Estimated by a model fitted to DFT

formula, method, remark, ideal work of separation (W_sep) [J/m²]
cubic ZrRh3(111) on C15 HfMo2(111), ML-estimated r2SCAN+rVV10, -, 5.4
rock-salt thorium monophosphide (100) on monoclinic Sb2AsS2(20-1), ML-estimated r2SCAN+rVV10, this method failed a lab check: work of separation, 0.8
P6/mmm LaGa2(0001) on Pnma LaGaO3(110), ML-estimated r2SCAN+rVV10, this method failed a lab check: work of separation, 2
bcc sodium(110) on zircon-type zirconium silicate (110), ML-estimated r2SCAN+rVV10, this method failed a lab check: work of separation, 0.7
cubic potassium zinc fluoride (100) on monoclinic Ba2ZnO3(001), ML-estimated r2SCAN+rVV10, -, 1.5
trigonal hafnium ditelluride (0001) on cubic cobalt aluminide (110), ML-estimated r2SCAN+rVV10, -, 0.9
P6/mmm SrAg5(0001) on P63/mmc Pt2B(0001), ML-estimated r2SCAN+rVV10, -, 2.9
Fm-3m Na2S(111) on C2/m BaBiO3(001), ML-estimated r2SCAN+rVV10, -, 0.7
β-Ta2N(11-2-1) on titanium dioxide (110) (P42/mnm), ML-estimated r2SCAN+rVV10, this method failed a lab check: work of separation, 2.3
hexagonal Ti2AlC(0001) on cubic silicon(100), ML-estimated r2SCAN+rVV10, this method failed a lab check: work of separation, 3.8
cubic potassium hexafluorosilicate (110) on cubic SiGe(110), ML-estimated r2SCAN+rVV10, -, 0.3
cubic LaPb3(110) on rhombohedral boron(11-20), ML-estimated r2SCAN+rVV10, this method failed a lab check: work of separation, 2.3
Pm-3m YbIn(110) on Fm-3m CaS(100), ML-estimated r2SCAN+rVV10, this method failed a lab check: work of separation, 0.7
titanium disilicide (001) (Cmcm) on fcc rhodium(110), ML-estimated r2SCAN+rVV10, -, 4.9
tetragonal pentaniobium trisilicide (101) on trigonal dititanium oxide (10-10), ML-estimated r2SCAN+rVV10, -, 4.8
cubic niobium-germanium(100) on WC-type molybdenum phosphide (10-10), ML-estimated r2SCAN+rVV10, -, 3.6
cubic barium stannate (110) on orthorhombic ZrGeTe4(010), ML-estimated r2SCAN+rVV10, -, 0.5
Cmcm BaPd(010) on Fd-3m YRh2(110), ML-estimated r2SCAN+rVV10, -, 1.9
cubic germanium(110) on rhombohedral bismuth telluride (0001), ML-estimated r2SCAN+rVV10, -, 0.4
cubic lanthanum monosulfide (100) on perovskite Ti3AlC(100), ML-estimated r2SCAN+rVV10, -, 2.1
rhombohedral gallium fluoride (10-14) on cubic rubidium bromide (110), ML-estimated r2SCAN+rVV10, -, 0.7
1:2 ordered perovskite barium magnesium niobate (11-20) on cubic cesium tellurium chloride (110), ML-estimated r2SCAN+rVV10, -, 0.6
Fm-3m NbN(100) on P4/nmm HfSiS(001), ML-estimated r2SCAN+rVV10, -, 1.1
cubic NiMnSb(100) on rhombohedral PdCoO2(01-12), ML-estimated r2SCAN+rVV10, -, 2.6